Approximate values from a learned model for materials that may not exist:

According to ML-r2SCAN+rVV10 with HSE06 band edges, cubic NaBr (100) on a trirutile ZnSb2O6 (100) substrate has a valence band offset ΔEv (positive if lower in ZnSb2O6) of 1.29 eV.
According to ML-r2SCAN+rVV10, paired V-on-Sb and Sb-on-V antisites in VSb (vanadium antimonide) (Pmma) (charge: 0) has a formation energy of a close antisite pair of 3.44 eV.
At the ML-r2SCAN level, the (001) surface of Ca3Mg2Ga (Cmmm) shows an electron work function of 3.08 eV.
At the ML-HSE06 level, Be4TeVO8 (Cmmm) shows a predicted electronic band gap of 2.50 eV.
According to ML-HSE06 + SOC, the interface of InxAl1−xAs (x = 0.875) with In0.25Al0.75As0.1875Sb0.8125 on InAs(001) (remark: this method failed a lab check) has a valence band offset ΔEv (positive if lower in In0.25Al0.75As0.1875Sb0.8125) of -0.32 eV.
At the ML-HSE06 level, amorphous Sc35Ta28Ti26Si11 oxide (remark: a learned potential made the glass) shows a predicted Eg including tail states of 4.48 eV.
At the ML-r2SCAN+rVV10 with HSE06 band edges level, I-42d CuAlS2(110) on R-3 MnTiO3(0001) shows a valence band offset ΔEv (positive if lower in MnTiO3) of 0.67 eV.
According to ML-r2SCAN, Vac(Ga)^× in Mg2TeGa2 (R3m) (under gallium-rich conditions) has a defect formation enthalpy ΔHf of 0.77 eV.
According to ML-r2SCAN+rVV10, C13H19BrO2 (P-1) has a ΔEf of -0.19 eV per atom.
According to ML-r2SCAN, largely disordered BeTa on amorphous SiO2 (remark: a learned potential made the glass; this method failed a lab check) has an effective gate work function φm,eff of 3.84 eV.
At the ML model of a dielectric-dependent hybrid + SOC level, the interface of PbTiO3 with LaGaxSc1−xO3 (x = 0.5) on KNb0.5Sb0.5O3(001) (remark: this method failed a lab check) shows a valence band offset ΔEv (positive if lower in LaGa0.5Sc0.5O3) of 1.13 eV.
At the ML-r2SCAN level, a (100)-oriented surface of Ca7Ga3P2 (calcium gallium phosphide) (Cmmm) shows an electron work function of 2.93 eV.
At the ML-r2SCAN level, melt-quenched amorphous Si29.6Ti2Al2O66.3 (remark: a learned potential made the glass) shows an E_form of -2.94 eV per atom.
According to ML-r2SCAN, Mg4Sn5O14 (magnesium tin oxide) (P-1) has a bulk modulus K of 148 GPa.
At the ML-r2SCAN with HSE06 band edges level, Mg(Al) in Y3AlO6 (yttrium aluminum oxide) (Cmc21) (remark: further charges may be stable) shows a transition level ε(0/1−) measured from the VBM of 1.12 eV.
At the ML-r2SCAN with hybrid band edges level, amorphous Nd2O3 on GaAs (remark: a learned potential made the glass; this method failed a lab check; 4f levels left out) shows a conduction-edge offset (barrier for electrons) of 1.67 eV.
At the ML-r2SCAN+rVV10 with HSE06 band edges level, tetragonal SnO2 (100) on a tetragonal NbO2 (100) substrate shows a valence band offset ΔEv (positive if lower in NbO2) of -2.66 eV.
At the ML-r2SCAN+U level, LiInIr2Pd2O12 (P21/c) shows a ΔEf of -0.92 eV per atom.
At the ML-r2SCAN level, a (118)-oriented surface of Mg2Pt7ZnP3 (magnesium platinum zinc phosphide) (I-4m2) shows a γ_surf of 1.27 J m-2.
According to ML-r2SCAN+rVV10 with HSE06 band edges, orthorhombic CaSc2O4 (001) on an orthorhombic Ag3PS4 (100) substrate has a valence band offset ΔEv (positive if lower in Ag3PS4) of -1.13 eV.
At the ML-r2SCAN level, amorphous Al2O3 covered by Nb3Y, with 2 O/nm² at the interface (remark: a learned potential made the glass) shows an unrelaxed work of separation of 3.23 J m-2.
At the ML model of a dielectric-dependent hybrid + SOC level, the interface of β-Al0.25In0.25Ga1.5O3 with β-AlInxGa1−xO3 (x = 0.25) on β-Al0.5In0.5GaO3(001) (remark: this method failed a lab check) shows a valence band offset ΔEv (positive if lower in β-AlIn0.25Ga0.75O3) of 0.16 eV.
According to ML-r2SCANh, Mg5Tl2In12Si5Sb4P20 (C2) has a predicted electronic band gap of 1.38 eV.
At the ML-r2SCAN+rVV10 level, RbAuSiO3 (C2/m) shows an electron effective mass m* of 0.71 m₀.